Machine-learning estimates, not calculations

ML-estimated HSE run on tungstenite (WS2) (space group P63/mmc, hexagonal), Fe_W–O_i finished: complex binding energy for (Fe_W–O_i)⁻² formed from Fe_W⁻² + O_i⁰ (positive means attraction) = 0.09 eV